Y4ScCdAg3W31 (Pmm2) by ML-r²SCAN => quasi-static Q_LSPR (−ε_1/ε_2) at 633 nm 0.0
SrMgAu10 (No. 164) by ML-r²SCAN => quasi-static Q_LSPR (−ε_1/ε_2) at 633 nm 1.1